Estimated by a model fitted to DFT

o-hafnium(IV) oxide [Pca21], missing O atom next to an interstitial Fe atom (V(O)–Fe(i))
functional: estimated HSE06
remark: shallow levels aren't counted
transition level ε(+2/+1) measured from the VBM: 3.9 eV

Si2N2O [Cmc21], F on O's site next to Mg on Si's site
functional: estimated HSE06
remark: shallow levels aren't counted
transition level ε(+1/0) measured from the VBM: 0.58 eV

monoclinic gallium sesquioxide, substitutional C on the Ga site next to substitutional Mo on the Ga site (CGa–MoGa)
functional: estimated HSE06
remark: shallow levels aren't counted
transition level ε(+3/+2) measured from the VBM: 1.92 eV

c-elemental silicon, Au at a substitutional site next to an interstitial Ni atom (Au(Si)–Ni(i))
functional: ML-HSE06
remark: shallow levels aren't counted
transition level ε(+1/0) measured from the VBM: 0.2 eV

bixbyite In2O3 [Ia-3], La on In's site next to interstitial O
functional: estimated HSE06
pairing energy (energy cost of separating the pair) for (La(In)-O(i))^0 formed from La(In)^0 + O(i)^0: 0.51 eV

h-BN [P63/mmc], Be on B's site next to Sn on B's site
functional: ML-HSE06
remark: shallow levels aren't counted
transition level ε(+1/0) measured down from the CBM: 5.21 eV

4H-SiC [P63mc], Bi on C's site next to Cl on C's site
functional: ML-estimated HSE06
remark: shallow levels aren't counted
transition level ε(+3/+2) measured from the VBM: 1.35 eV

2H-MoS2 [P63/mmc], C on S's site next to Sb on Mo's site
functional: surrogate HSE06
pairing energy (energy cost of separating the pair) for Fermi energy at the conduction band edge: -0.32 eV